At the ML model of an independent-particle absorption spectrum (r²SCAN+D4, shifted to HSE06's gap) level, rhombohedral Ga<sub>2</sub>Ge<sub>2</sub>STe [R3m, #160] shows a refractive index at 589 nm of 3.58.